Machine-learning estimates, not calculations

FeAs2(010) on a Cu3TaSe4(110) substrate | ML-predicted r²SCAN+rVV10 | work of separation 0.65 J m-2
Fm-3m Cu(100) on I41/a CaMoO4(001) | ML-predicted r²SCAN+rVV10 (remark: this method failed a lab check: work of separation) | work of separation 0.86 J m-2
Ru5Si3(010) on a TaB2(0001) substrate | ML-predicted r²SCAN+rVV10 | work of separation 5.25 J m-2
P-3m1 CaI2(0001) on Pnma BaCu2S2(001) | ML-predicted r²SCAN+rVV10 | work of separation 0.27 J m-2
ThSe(100) on an YPtSb(100) substrate | ML-predicted r²SCAN+rVV10 (remark: this method failed a lab check: work of separation) | work of separation 1.17 J m-2
P6422 TaSi2(10-10) on P-3m1 SiTe2(10-10) | ML-predicted r²SCAN+rVV10 | work of separation 2.1 J m-2
CrB4(100) on a Ca3WO6(10-1) substrate | ML-predicted r²SCAN+rVV10 (remark: this method failed a lab check: work of separation) | work of separation 2.25 J m-2
R-3m RbSmO2(10-11) on I-42d CdSiAs2(110) | ML-predicted r²SCAN+rVV10 | work of separation 0.82 J m-2
P63/mmc Os(0001) on P21/m HfSe3(001) | ML-predicted r²SCAN+rVV10 (remark: this method failed a lab check: work of separation) | work of separation 1.42 J m-2
CoSi(111) on a Ge(111) substrate | ML-predicted r²SCAN+rVV10 (remark: this method failed a lab check: work of separation) | work of separation 2.55 J m-2
I4/mcm Ta2Si(101) on Pm-3m KZnF3(100) | ML-predicted r²SCAN+rVV10 (remark: this method failed a lab check: work of separation) | work of separation 1.39 J m-2
P63/mmc Pt2B(0001) on Pnna GeAsSe(001) | ML-predicted r²SCAN+rVV10 (remark: this method failed a lab check: work of separation) | work of separation 1.19 J m-2
V3Sb(111) on a LaH2(111) substrate | ML-predicted r²SCAN+rVV10 | work of separation 2.47 J m-2
K2PtCl4(111) on a Mg3Sb2(0001) substrate | ML-predicted r²SCAN+rVV10 | work of separation 0.44 J m-2
Pt2Si(112) on a perovskite CaSnO3(001) substrate | ML-predicted r²SCAN+rVV10 (remark: this method failed a lab check: work of separation) | work of separation 1.78 J m-2
ScAs(100) on a CsCl(100) substrate | ML-predicted r²SCAN+rVV10 (remark: this method failed a lab check: work of separation) | work of separation 0.35 J m-2
P6/mmm HfB2(11-20) on P63/mmc AlTi4N3(0001) | ML-predicted r²SCAN+rVV10 | work of separation 4.83 J m-2
ScAl3(111) on a Bi2Se3(0001) substrate | ML-predicted r²SCAN+rVV10 (remark: this method failed a lab check: work of separation) | work of separation 0.66 J m-2
Pb(111) on KMgF3(110) | ML-predicted r²SCAN+rVV10 (remark: this method failed a lab check: a work of adhesion's change between two substrates) | work of separation 0.32 J m-2
ScS(100) on an YPo(100) substrate | ML-predicted r²SCAN+rVV10 | work of separation 0.34 J m-2
Zr2Se(010) on an YSi(001) substrate | ML-predicted r²SCAN+rVV10 | work of separation 1.99 J m-2
VIr3(111) on a BaI2(001) substrate | ML-predicted r²SCAN+rVV10 (remark: this method failed a lab check: work of separation) | work of separation 0.78 J m-2
LaPt2(111) on a ScSe(100) substrate | ML-predicted r²SCAN+rVV10 | work of separation 1.46 J m-2
Pm-3m Ni3Ge(100) on Fm-3m NaF(100) | ML-predicted r²SCAN+rVV10 (remark: this method failed a lab check: work of separation) | work of separation 0.52 J m-2
Pt(001) on Nb2O5(110) | ML-predicted r²SCAN+rVV10 (remark: this method failed a lab check: a work of adhesion's change between two substrates) | work of separation 1.13 J m-2
CuPd(110) on CoO-ended PtCoO2(01−11) (delafossite structure) | ML-predicted r²SCAN+rVV10 (remark: this method has passed no lab check, and failed one on pairs that react) | work of separation 2.53 J m-2
MgSiAs2(001) on an As2O5(100) substrate | ML-predicted r²SCAN+rVV10 | work of separation 2.59 J m-2
Ni3C(11-23) on a GaGeTe(0001) substrate | ML-predicted r²SCAN+rVV10 (remark: this method failed a lab check: work of separation) | work of separation 1.1 J m-2
P63/mmc Tc(0001) on I-42d AgGaTe2(110) | ML-predicted r²SCAN+rVV10 (remark: this method failed a lab check: work of separation) | work of separation 2.05 J m-2
ZrRu(111) on a RuS2(100) substrate | ML-predicted r²SCAN+rVV10 (remark: this method failed a lab check: work of separation) | work of separation 2.94 J m-2
Sr(0001) on a LaRu2(111) substrate | ML-predicted r²SCAN+rVV10 | work of separation 1.54 J m-2
Ir2Si(100) on a Ba3Nb2O8(01-12) substrate | ML-predicted r²SCAN+rVV10 (remark: this method failed a lab check: work of separation) | work of separation 1.23 J m-2